## potassium zinc vanadium oxide (KZnVO4) (space group R-3, rhombohedral), Vac_{O}⁰, in the oxygen-rich limit
ML-r2SCAN+U results
E_f: 4.83 eV